SbSe2 (P-3m1) was studied in ML-r²SCAN+rVV10, where its ΔEf equals -0.2 eV/atom.
Ag5Pd4Zn2 (P2/m) was studied in ML-DFT-r2SCAN, where its ΔEf equals -0.2 eV/atom.